Machine-learning estimates for real and hypothetical materials

ML-r2SCAN meta-GGA run on AlInO6Sr3 [R-3c] finished: bulk elastic modulus = 123 GPa